Estimates, from a fitted model

# ML-estimated Young's modulus E [GPa]; ML-estimated formation enthalpy [eV atom⁻¹]
TiC0.71N0.29 488 -1.25
cubic Sn0.99Ge0.01 (Im-3m, No. 229) 41.0 -0.01
Pt0.86Rh0.14 188 0.01
AgTiNi 148 -0.19
B66As 410 -0.11
NbN0.294O0.686 355 -1.86
cubic HfZrMoC3 (Fm-3m, No. 225) 433 -0.78
Ti0.4Nb0.6C 510 -0.86